Within ML-HSE, InC10O6N3H8 (space group #5) is found to have a predicted band gap of 4.26 eV. Within ML-HSE06 on a learned potential's paths, V_Ra migration in RaGeO3 (space group #19) (ion charge: 2, path: the easiest) is found to have a migration barrier of 0.84 eV. A Cu_Zr center in Cu2HgZrSe4 (space group #31) was studied in ML-HSE (remark: further charges may be stable), where its transition level above valence band (0/-1) equals 0.27 eV. Within an ML model of a dielectric-dependent hybrid with spin–orbit coupling, the interface of PbZr0.75Sn0.25O3 with CaTiO3 on a (001) SrSnO3 substrate (remark: this method failed a lab check) is found to have a hole barrier from the first layer into the second of 0.63 eV. Within ML-r²SCAN with HSE06 band edges, Pt3Si/AlN (0001) (remark: this method failed a lab check) is found to have an electron barrier of 3.20 eV. Zr4MnBi (space group #62) was studied in ML-r²SCAN (remark: without LO-TO splitting), where its highest zone-center phonon frequency equals 240 cm⁻¹. Within ML-r²SCAN with HSE06's shift, amorphous Lu18Sb61Te21 (remark: a learned potential made the glass; this method failed a lab check) is found to have a predicted Tauc gap of 0.66 eV. Within ML-r²SCAN with hybrid band edges, the amorphous Mg0.9La0.1O1.05/Ge insulator-semiconductor interface (remark: a learned potential made the glass; this method failed a lab check) is found to have an electron barrier of 2.44 eV. Within ML-r²SCAN+rVV10, the (10-1) surface of Sc2SnO5 (space group C2/c) is found to have an ionization potential of 6.94 eV. A (40-1) slab of Ti3Zn7 (space group #12) was studied in ML-r²SCAN, where its work function equals 4.20 eV. Li2Mn3O7 (space group #2) was studied in ML-r²SCAN and HSE06, where its electronic permittivity equals 5.09. Ba16Sn7GeS32 (space group #18) was studied in ML-r²SCAN+rVV10 (remark: without LO-TO splitting), where its highest zone-center phonon frequency equals 410 cm⁻¹. Li2BeGeO4 (space group #82) (temperature: 300) was studied in ML-r²SCAN, where its mean lattice thermal conductivity with one isotope of each element at 300 K by the Boltzmann equation in r2SCAN equals 27.6 W/(m K). Sr in Cu at 750 K was studied in ML-r²SCAN, where its free energy of segregation to grain boundaries equals -1.94 eV. Within ML-r²SCAN, Sc3Ag on amorphous ZrO2 (remark: a learned potential made the glass; this method failed a lab check) is found to have an effective work function of 3.60 eV. Within ML-HSE, a (001) slab of Ga2SbP (space group #122) (from the bulk band edges) is found to have an ionization potential of 4.89 eV. amorphous Al-Si-B-O-N (cation ratio Al:Si:B = 79:12:9, N/(N+O) = 0.05) was studied in ML-r²SCAN+rVV10 (remark: a learned potential made the glass), where its density equals 2.99 g/cm³. Within ML-r²SCAN, amorphous Sb56Al44 oxynitride with 21% N (remark: a learned potential made the glass) is found to have a formation energy of -1.92 eV/atom. Within ML-HSE, Sc3RhS6 (space group #15) is found to have an electronic permittivity of 7.91. IrTe2/InGaAs2 (110) was studied in ML-r²SCAN, where its interface energy equals 0.53 J/m². Within ML-r²SCAN, Hf2V3Rh (space group #166) is found to have a formation energy of -0.37 eV per atom. A neutral V_Cu center in Ga2Cu2SiHg3S8 (space group #82) (in the copper-rich limit) was studied in ML-r²SCAN, where its formation energy equals 0.62 eV. SmGaAlN3 (space group #9) was studied in ML-r²SCAN, where its static dielectric constant equals 14.8. Within ML-r²SCAN, ScSiBO5 (space group #14) is found to have a predicted band gap of 4.89 eV. Within ML-r²SCAN+rVV10, a (101) slab of LiIn3YP3TeS (space group #5) is found to have a surface energy of 0.71 J/m². amorphous Ge–Te–Se (11 at.% Ge, 67 at.% Te and 22 at.% Se) was studied in ML-r²SCAN (remark: a learned potential made the glass), where its static dielectric constant equals 26.1. BeHgGe2P4 (space group #82) was studied in ML-HSE06 with spin-orbit coupling where it matters, averaged at 300 K, over all directions, where its mean hole mass in HSE06 equals 0.38 mₑ. Within ML-HSE, Mg7Te2Ca2 (space group R-3m) is found to have a formation energy of -0.45 eV per atom. Rb2Li2PbO4 (space group Pbca) was studied in ML-r²SCAN, where its mean lattice thermal conductivity with one isotope of each element at 300 K by the Boltzmann equation in r2SCAN equals 1.03 W/(m K). Within ML-r²SCAN with HSE06 band edges, V2C/c-BN (001) (remark: this method failed a lab check) is found to have an electron barrier of 3.04 eV. Within ML-r²SCAN, BaAlBO4 (space group #14) is found to have a mean linear thermal expansion at 300 K of 7.8 ppm/K. Within ML-r²SCAN, amorphous Co71Y29 (remark: a learned potential made the glass; the modulus is about 15% above a fully relaxed glass's) is found to have a Young's modulus of 81 GPa.